Estimates from a network trained on simulations for known or invented materials (not first-principles results).

formula, theory, ΔEv (film relative to the substrate) [eV]
cubic xenon(110)/cubic silver hexafluoroantimonate (110) junction, ML-r2SCAN+rVV10 with HSE06 band edges, 0.36
orthorhombic calcium metaborate (101)/rhombohedral gallium fluoride (01-12) junction, ML-r2SCAN+rVV10 with HSE06 band edges, 3.41